## AgCuCdSiSe4 [#82]
ML-r2SCAN+rVV10 results
me*: 0.113 mₑ

## ZrTe3O8 [Ia-3]
ML-r2SCAN results
E_f: -1.76 eV per atom